{"formula": "In₃IrZn intermetallic", "sg": "Pmmn", "xc": "ML-r²SCAN", "interband ε2 (1.25 eV)": 27}
{"formula": "SrMgAs₂ (strontium magnesium arsenide)", "sg": "I4/mmm", "xc": "ML-r²SCAN", "interband ε2 (1.25 eV)": 1.5}